formula  symmetry  system  method  remark  result
Ti₆O₁₃ (titanium oxide)  C2  -  ML-HSE06  -  E_f -2.99 eV per atom
Nb₃Se₄ contact to AlGaN₂(000-1)  -  -  ML-r²SCAN with HSE06 band edges  this method failed a lab check  n-type Schottky barrier 2.48 eV
LiNbSb  P4/nmm  -  ML-r²SCAN+rVV10  -  shear modulus G 31.0 GPa
Ag₂HgGeS₄  Pmn2₁  migration of the Ag vacancy, ion charge: 1, path: the easiest  ML-HSE06 on a learned potential's paths  -  migration barrier E_m 0.52 eV
W-Y-Fe-Ti metallic glass (18 at.% Y, 15 at.% Fe and 12 at.% Ti, balance W)  -  -  ML-r2SCAN  a learned potential made the glass  dens. 12.07 g cm⁻³
amorphous Cu68Co24P8  -  -  ML-r2SCAN  a learned potential made the glass  dens. 8.57 g cm⁻³
In₀.₀₆₂₅Al₀.₇₅Ga₀.₁₈₇₅As/AlAs heterojunction on AlAs₀.₈₇₅Sb₀.₁₂₅(001)  -  -  ML-HSE06 with spin–orbit coupling  this method failed a lab check  ΔE_c (AlAs relative to In₀.₀₆₂₅Al₀.₇₅Ga₀.₁₈₇₅As) -0.15 eV
Sm₂IrB₃ (samarium iridium boride)  P6/mmm  -  ML-PBEsol  -  room-temperature resistivity 57 μΩ-cm
Hf₃TiS₈ (hafnium titanium sulfide)  P-43m  -  ML-PBEsol  -  total (electronic + ionic) dielectric constant 42.6
Sr₃LaRhO₆ (strontium lanthanum rhodium oxide)  R-3c  -  ML-r2SCAN  -  shear modulus G 55 GPa
amorphous Co31Fe40Y29  -  -  ML-r2SCAN  a learned potential made the glass; the modulus is about 15% above a fully relaxed glass's  Young's modulus (Y) 79 GPa
LaAsO4  I41/a  As on La's site  ML-HSE06  further charges may be stable  charge-state transition level (0/+1) referenced to the VBM 1.26 eV
C2/m Sc₂Si₂O₇(110)/Fd-3m LaPt₂(111) stack  -  -  ML-r²SCAN+rVV10  this method failed a lab check  work of interfacial separation 1.67 J m-2
ZnCr₅I₈ (zinc chromium iodide)  F-43m  -  ML-r2SCAN  without LO-TO splitting  maximum zone-center phonon frequency (no LO-TO splitting) 229 1/cm
MgHg2S3  Cmc21  Cu on Mg's site  ML-HSE06  further charges may be stable  charge-state transition level (0/+1) referenced to the VBM 0.17 eV
Zr₉TiTeO₂₆  C2/c  -  ML-r2SCAN  -  high-frequency dielectric constant ε_∞ (r2SCAN) 4.90